crystal & theory & remark & work of separation [J/m²] \\
\hline
hexagonal Hf$_5$Si$_3$(0001)/antifluorite Rh$_2$P(110) interface & ML-r²SCAN+rVV10 & this method failed a lab check & 4.18 \\
monoclinic LaTaO$_4$(100)/tetragonal ZrO$_2$(100) interface & ML-r²SCAN+rVV10 & this method failed a lab check & 1.94 \\